Si0.03125Ge0.96875/Ge on InP(001)
functional: ML-HSE06 + spin-orbit coupling
remark: this method failed a lab check
valence band lineup (first layer measured from the second layer): 0.00 eV

SiGe (Ge fraction 0.5)–SiSn (Sn fraction 0.0625) heterointerface (substrate: Si0.75Ge0.25(001))
functional: ML-HSE06 + spin-orbit coupling
remark: this method failed a lab check
valence band lineup (first layer measured from the second layer): 0.26 eV